# Values estimated by a neural network for real and hypothetical materials

compound & symmetry & case & theory & remark & result \\
\hline
WO3(001) [P4/nmm]/Mo(100) [Im-3m], fit 3 & - & - & ML-r2SCAN+rVV10 & this method failed a lab check & work of separation 2.37 J/m² \\
Hf4S8Zr3 & I4mm, no. 107 & - & ML-DFT-LDA & - & shear modulus 71 GPa \\
amorphous B45C55 at 1.719 g/cm³ & - & - & ML-r2SCAN+rVV10 & a learned potential made the glass & formation energy 0.46 eV/atom \\
interface of β-Al0.25Ga1.75O3 with β-Al0.75In0.5Ga0.75O3 (substrate: β-Al0.25In0.25Ga1.5O3(010)) & - & - & an ML model of a dielectric-dependent hybrid with spin–orbit coupling & this method failed a lab check & hole barrier from the first layer into the second 0.02 eV \\
AgAl2F4I4Na & Cc, no. 9 & (001) surface plane, from the bulk band edges & ML-r²SCAN & - & ionization energy 6.57 eV \\
Sr2OSe & P21/c & (110) surface & ML-r2SCAN+rVV10 & - & ionization energy 4.24 eV \\
indium oxyfluoride & P41212, no. 92 & - & ML-r²SCAN & without LO-TO splitting & highest zone-center phonon 647 cm⁻¹ \\
interface of In0.1875Al0.5625Ga0.25P with In0.375Al0.625P (substrate: GaAs(001)) & - & - & ML-HSE06 with spin–orbit coupling & this method failed a lab check & hole barrier from the first layer into the second 0.10 eV \\
a-HfO2-MgO-ZrO2-Al2O3 (molar ratio 39.6:29.7:20.9:9.9) & - & - & ML-r2SCAN with HSE06's shift & a learned potential made the glass; this method failed a lab check & estimated Tauc gap 5.50 eV \\
La2BeSb4 & P-4m2 & (112) surface & ML-r2SCAN+rVV10 & - & work function 4.10 eV \\
Sb(0001) on an Y2O3(110) substrate & - & - & ML-r2SCAN+rVV10 & this method failed a lab check & work of separation 0.46 J/m² \\
interface of In0.1875Al0.8125Sb with In0.875Al0.0625Ga0.0625As (substrate: GaSb(001)) & - & - & ML-HSE06 with spin–orbit coupling & this method failed a lab check & electron barrier from the first layer into the second -1.31 eV \\